Cu3In2GaSe6 (C2, no. 5), copper-site palladium (Pd_Cu); an ML model of the study of a defect (r2SCAN, against HSE06's band edges) (remark: further charges may be stable); ΔE_f of the defect at midgap under optimal growth conditions for its formation 1.0 eV
Ca8ScAl3Ga3BO20 (P1, no. 1); ML-r2SCAN+U; shear modulus 71 GPa
La2PdN (Cmcm, no. 63); ML-r²SCAN; shear modulus 33 GPa
Mg(10-10)–monolayer GaS interface; ML-r2SCAN+rVV10; work of separation without relaxation 0.3 J m-2
sodium in silver at 600 K; ML-r²SCAN; free energy of solute segregation to grain boundaries -0.3 eV
CsCd(CO3)F (P-6c2, no. 188); ML-r²SCAN (remark: without LO-TO splitting); highest phonon wavenumber at q = 0 (without LO–TO splitting) 1474 cm⁻¹
Nb5As7Au3 (P-1, no. 2); ML-r²SCAN; shear modulus 52 GPa
Sc2MoRe (Fm-3m, no. 225), (110) surface plane; ML-BEEF-vdW, on RPBE's structures; BEEF-vdW chlorine adsorption energy E_ads -2.5 eV